Estimates, from a fitted model

# ML-estimated phonon thermal conductivity [W/(m K)]; ML-estimated Debye temperature [K]
CuGaTe1.96S0.04: 5.7, 230
GePdSe3: 4.27, 180
LaMnSeO: 3.08, 270
SnBiTe3: 0.58, 160
BaLi2Mo2: 5.00, 200
YbGa2Sb2: 3.23, 220
CsMn0.7Fe0.3As: 1.74, 170
Nd3Ni3As4: 3.30, 290